## InAlAs (In content 75%)/InAsSb (Sb content 25%) interface on a (001) In0.75Ga0.25As substrate
ML-HSE06 with spin–orbit coupling results
remark: this method failed a lab check
electron barrier from the first layer into the second layer: -0.27 eV

## Fm-3m NaH(100)/P4/nmm SrTiN2(001) heterostructure
ML-r2SCAN+rVV10 with HSE06 band edges results
hole barrier from the film into the substrate: -1.68 eV

## silicon yttrium boron oxynitride glass (Y/(Si+Y+B) = 0.2, B/(Si+Y+B) = 0.12, N/(N+O) = 0.45)
ML-r2SCAN+rVV10 results
remark: a learned potential made the glass
mass per unit volume: 3.24 g/cm3

## amorphous B66Ti34 oxide
ML-r2SCAN+rVV10 results
remark: a learned potential made the glass
modulus of elasticity in tension: 56 GPa

## Au5Sb7 (P-3m1, trigonal), (10-11)-oriented surface
ML-r2SCAN meta-GGA results
surface formation energy: 0.43 J/m^2

## Ru(0001) in contact with sinoite-type Si2N2O(010)
ML-r2SCAN+rVV10 results
remark: this method failed a lab check
reversible work per unit area to separate the interface into two free surfaces: 2.50 J/m^2

## YMg3Ru (Pnma, orthorhombic), yttrium–ruthenium anti-site defect pair, charge: 0
ML-r2SCAN meta-GGA results
energy required to interchange two atoms on nearby lattice sites: 2.53 eV

## 1L-PdSe2/PtTe
ML-r2SCAN+rVV10 with HSE06 band edges results
remark: this method failed a lab check
electron Schottky barrier: 1.10 eV

## C32H30Si2 (P-1)
ML-r2SCAN+rVV10 results
effective mass (holes): 4.4 m0

## amorphous Si62Mo25Co13
ML-r2SCAN meta-GGA results
remark: a learned potential made the glass
energy of formation: -0.08 eV/atom

## K3HoSi2O7 (P63/mcm)
ML-r2SCAN meta-GGA results
effective mass (holes): 2.22 m0

## NaScMnWO6 (P21)
ML-HSE06 hybrid DFT results
predicted band gap: 3.27 eV

## V2Rh9Zn (P4/mmm, tetragonal)
ML-r2SCAN meta-GGA results
modulus of rigidity (G): 133 GPa

## a-Sm0.7Hf0.3O1.65/Si
ML-r2SCAN with hybrid band edges results
remark: a learned potential made the glass; this method failed a lab check; 4f levels left out
electron barrier from the semiconductor into the insulator: 1.65 eV

## Ba2MgWO6 (Fm-3m, cubic), Zr_O center
ML-r2SCAN with HSE06 band edges results
remark: further charges may be stable
E(+/0) - E_VBM: 3.66 eV

## LaCe2N2F3 (C2/m, monoclinic)
ML-r2SCANh results
ε(0): 20.7